Machine-learning estimates, not calculations

With ML-predicted HSE06, we obtain for the In-on-C substitution adjacent to an interstitial O atom in 4H-SiC (P63mc) a binding energy (positive if they attract) (In_C(-1) + O_i(-2) → In_C–O_i(-3)) of -0.46 eV.

Calculations on a complex of the Li_i defect and the Mo_Hf substitutional defect at nearest-neighbour separation in m-HfO2 with ML-predicted HSE06 yield a binding energy (positive if they attract) (Mo_Hf(-1) + Li_i(+1) → Mo_Hf–Li_i(0)) of 0.51 eV.

With estimated HSE06, we obtain for the 1NN complex of one As atom in place of a host O atom with a single Hf atom replacing Y in bixbyite Y2O3 (remark: shallow levels aren't counted) a thermodynamic charge transition level (+3/+2) from the valence band of 1.66 eV.

With ML-predicted r2SCAN, we obtain for Sb in interstitial configuration in the +1 charge state in GeO2 (P3121) (α-quartz) a migration barrier of 0.89 eV.

Calculations on a complex of interstitial F and a F_i interstitial in zinc-blende GaAs (F-43m) with ML-estimated HSE06 yield a binding energy (Fermi level at the valence band's top) of 0.57 eV.

With ML-estimated HSE06, we obtain for the C_Ti-K_i pair in rutile TiO2 (remark: shallow levels aren't counted) a transition level below conduction band (+2/+1) of 2.88 eV.

With ML-estimated r2SCAN, we obtain for the Sr_Al–V_Al complex, q = -4 in Al2O3 (θ-phase) a rate-limiting migration barrier of 2.83 eV.

With ML-predicted HSE06, we obtain for F on O's site next to Re on Si's site in alpha-quartz SiO2 a binding energy (positive if they attract) (F_O(+1) + Re_Si(+2) → F_O–Re_Si(+3)) of -1.18 eV.

Calculations on the Ga_O-N_O complex in rock-salt MgO with ML-predicted HSE06 yield an energy released by the reaction Ga_O(+3) + N_O(-1) → Ga_O–N_O(+2) of 2.85 eV.

Calculations on Sr occupying one Mo site with one Cl atom in place of a host S atom as its nearest neighbour in bulk 2H-MoS2 with ML-estimated HSE06 yield a binding energy for E_F pinned at the valence band's top of 0.97 eV.

With ML-predicted HSE06, we obtain for a Co_i interstitial beside B at a Ga site in wurtzite GaN (P63mc) (remark: shallow levels aren't counted) a thermodynamic +2/+1 level above the valence band of 1.54 eV.

With surrogate HSE06, we obtain for a complex of magnesium at a zirconium site and a Na_i interstitial in monoclinic ZrO2 (remark: shallow levels aren't counted) a transition level for +1/-1 relative to the VBM of 1.09 eV.

With ML-estimated HSE06, we obtain for Na on Sn's site next to interstitial C in rutile SnO2 (P42/mnm) (remark: shallow levels aren't counted) a +2/+1 charge-state transition energy above the VBM of 1.16 eV.

Calculations on P on Zr's site next to Ti on Hf's site in HfZrO4 (Pc) (an ordered alloy) with ML-predicted HSE06 yield a binding energy of the pair in charge state +2 of 0.41 eV.

With estimated HSE06, we obtain for Re on the Ga sublattice with H at an interstitial site as its nearest neighbour in β-Ga2O3 a binding energy associated with Re_Ga(0) + H_i(+1) → Re_Ga–H_i(+1) of 0.19 eV.

With ML-HSE06, we obtain for a nearest-neighbor pair of a Li_i interstitial and boron replacing a nitrogen atom in bulk hexagonal BN (remark: shallow levels aren't counted) a transition level for 0/-1 relative to the VBM of 3.08 eV.

With ML-estimated HSE06, we obtain for Cl occupying one Sb site and substitutional Zn on the Ga site side by side in zinc-blende GaSb (F-43m) a charge-conserving binding energy for Cl_Sb(0) + Zn_Ga(-1) → Cl_Sb–Zn_Ga(-1) of 0.43 eV.

Calculations on a complex of Ag at an Al site and Mg substituting for Al in wurtzite AlN with ML-predicted HSE06 yield a complex binding energy, Ag_Al(0) + Mg_Al(0) → Ag_Al–Mg_Al(0) of 0.43 eV.

Calculations on a C_i interstitial paired with a Co_i interstitial in silicon with ML-predicted HSE06 yield a binding energy (positive if they attract) (between neutral defects) of 1.56 eV.

With ML-estimated r2SCAN, we obtain for Cu on the N site paired with a N vacancy in WC-type TaN a rate-limiting migration barrier of 4.44 eV.

Calculations on a fluorine atom occupying an oxygen site beside carbon replacing a zinc atom in B4 ZnO with ML-estimated HSE06 yield a binding energy for all-neutral constituents of 0.95 eV.

Calculations on Pd migration by the vacancy mechanism in Au (Fm-3m) (fcc, on Au's site, paired with a vacancy of Au) with estimated r2SCAN yield a migration barrier of 0.95 eV.

Calculations on a complex of an yttrium atom occupying a silicon site and a vacancy on the oxygen site in HfSiO4 (I41/amd) with ML-estimated HSE06 (remark: shallow levels aren't counted) yield a (0/-1) level measured from the valence band maximum of 4.36 eV.

With ML-estimated HSE06, we obtain for As on O's site next to a vacancy of O in hexagonal La2O3 (remark: shallow levels aren't counted) a position of the +8/+7 level above the VBM of 0.15 eV.

Calculations on a vacancy on the Cu sublattice adjacent to the Ge_Cu substitutional defect in cuprite Cu2O with ML-HSE06 yield an energy lowering upon pairing, Ge_Cu(+1) + v_Cu(-1) → Ge_Cu–v_Cu(0) of 0.76 eV.

Calculations on a complex of F substituting for P and Hf in place of one Ga atom in zinc-blende GaP with ML-HSE06 yield a binding energy with the Fermi level at mid-gap of 0.77 eV.

With ML-estimated HSE06, we obtain for a complex of S substituting for Ge and one Li atom in an interstitial position at nearest-neighbour separation in germanium a binding energy when E_F lies at the valence band's top of -0.13 eV.

With ML-HSE06, we obtain for the Si monovacancy and the V_N defect side by side in beta-Si3N4 (remark: shallow levels aren't counted) a +2/+1 level, VBM-referenced of 0.53 eV.

With estimated HSE06, we obtain for the 1NN complex of a vacant S site with Ge at a site normally held by W in 2H-WS2 (P63/mmc) a complex binding energy with E_F at the conduction band's bottom of 0.05 eV.

Calculations on a B atom occupying an In site next to the Ga vacancy in crystalline InGaZnO4, with Ga and Zn ordered in rows with ML-predicted HSE06 yield an energy released by the reaction B_In(+1) + v_Ga(0) → B_In–v_Ga(+1) of 0.81 eV.

Calculations on an O atom occupying a C site paired with substitutional Te on the C sublattice in diamond with ML-predicted HSE06 (remark: shallow levels aren't counted) yield a E(0/-1) − E_VBM of 4.02 eV.

With ML-predicted HSE06, we obtain for the Li_Si-Li_i pair in sinoite (Si2N2O) an energy gain upon Li_Si(0) + Li_i(+1) → Li_Si–Li_i(+1) of 1.11 eV.